Task: estimate the ML-r2SCAN+rVV10 result for the (201) face of Rb2BiSbPb2 [Pnma, #62].
Answer: VBM depth below vacuum 3.19 eV

Task: estimate the ML-HSE result for As on Cl's site in Ca3AsCl3 [Pm-3m] (remark: further charges may be stable).
Answer: (0/-) level relative to the valence band maximum 0.82 eV

Task: estimate the ML-r2SCAN+rVV10 with HSE06 band edges result for Mo(110) on In2O3(11−20) (corundum structure).
Answer: barrier height ΦBn -0.74 eV

Task: estimate the ML-r2SCAN+rVV10 with HSE06 band edges result for the rhombohedral nickel subsulfide (21-31)/tetragonal neodymium oxytelluride (103) interface (remark: this method failed a lab check; 4f levels left out).
Answer: barrier height ΦBn 1.54 eV

Q: What does ML-HSE06 + spin-orbit coupling give for the AlP0.8125As0.1875/Al0.9375In0.0625P interface grown on GaAs(001) (remark: this method failed a lab check)?
A: The ΔEc (In0.0625Al0.9375P relative to AlAs0.1875P0.8125) is -0.01 eV.

Q: What does ML-HSE give for Rb9Ba8Pu6Ge2O23 [I-4, #82]?
A: The predicted band gap is 0.52 eV.

Task: estimate the ML-r2SCAN+rVV10 result for Cmcm Gd3NbO7(111) on P2/c ScNbO4(010) (remark: this method failed a lab check).
Answer: ideal work of separation (W_sep) 1.65 J/m2

Task: estimate the ML-r2SCAN+rVV10 result for orthorhombic barium magnesium fluoride (010) with a rhombohedral RbTbSe2(0001) overlayer (remark: this method failed a lab check).
Answer: ideal work of separation (W_sep) 0.27 J/m2